Approximate values from a learned model for real and hypothetical materials (not first-principles results)

1. Ga4Co3Ni (R-3, no. 148): ML-LDA shear modulus of elasticity 81 GPa
2. TbFeAl2 (Cmcm): ML-r²SCAN shear modulus of elasticity 49 GPa
3. GdHf2In3NiPd (Pmm2): ML-r²SCAN shear modulus of elasticity 54 GPa
4. ScTa3N6 (Pmc2_1, no. 26): ML-r²SCAN shear modulus of elasticity 123 GPa